Estimates for ideal, clean interfaces

Within ML-predicted r2SCAN+rVV10, Co$_{2}$AlSi$_{2}$(11$\bar{2}$0) (P$\bar{3}$m1) with a Mo$_{2}$GaC(0001) (P6$_{3}$/mmc) overlayer is found to have an ideal work of separation (W$_{sep}$) of 4.7 J m⁻².